Estimated by a model fitted to DFT

Na(110) [Im-3m] on top of TmAu(110) [Pm-3m] by surrogate r2SCAN+rVV10 => W_sep 1 J m-2
TiRe(100) [Pm-3m] on top of IrGe4(10-11) [P3_121] by surrogate r2SCAN+rVV10 => W_sep 4.3 J m-2
Pt2Ge(11-21) [P-62m] on top of Gd2BiO2(101) [I4/mmm] by surrogate r2SCAN+rVV10 => W_sep 1.6 J m-2
AgBr(100) [Fm-3m] on top of CsAu(100) [Pm-3m] by surrogate r2SCAN+rVV10 => W_sep 0.6 J m-2
I4/mcm Ta2Si(101) on I4/mmm Ba2HfS4(001) by surrogate r2SCAN+rVV10 (remark: this method failed a lab check: work of separation) => W_sep 1.4 J m-2
NiS(11-20) [R3m] on top of BaTiO3(110) [P4mm] by surrogate r2SCAN+rVV10 (remark: this method failed a lab check: work of separation) => W_sep 1 J m-2
Sb(0001) [R-3m] on top of WN(10-12) [P-6m2] by surrogate r2SCAN+rVV10 => W_sep 2.3 J m-2
Ti5Te4(100) [I4/m] on top of BaAg2(011) [Imma] by surrogate r2SCAN+rVV10 => W_sep 0.5 J m-2
Pbam Y4C5(010) on P21/m ZrSe3(001) by surrogate r2SCAN+rVV10 (remark: this method failed a lab check: work of separation) => W_sep 1.9 J m-2
TiRu(110) [Pm-3m] on top of AgAlTe2(110) [I-42d] by surrogate r2SCAN+rVV10 (remark: this method failed a lab check: work of separation) => W_sep 2.2 J m-2
SrSn2As2(0001) [R-3m] on top of TiH2(101) [I4/mmm] by surrogate r2SCAN+rVV10 => W_sep 0.7 J m-2
P-6m2 MoC(10-10) on Fm-3m Ni(110) by surrogate r2SCAN+rVV10 => W_sep 4.4 J m-2
TaN(100) [Fm-3m] on top of Li2AgSb(100) [F-43m] by surrogate r2SCAN+rVV10 (remark: this method failed a lab check: work of separation) => W_sep 1.2 J m-2
ZrC(100) [Fm-3m] on top of TiSi2(111) [Fddd] by surrogate r2SCAN+rVV10 => W_sep 2.4 J m-2
MgAg(100) [Pm-3m] on top of V2C(010) [Pbcn] by surrogate r2SCAN+rVV10 => W_sep 2.6 J m-2
PdGe(011) [Pnma] on top of TaVO5(100) [Pnma] by surrogate r2SCAN+rVV10 (remark: this method failed a lab check: work of separation) => W_sep 0.6 J m-2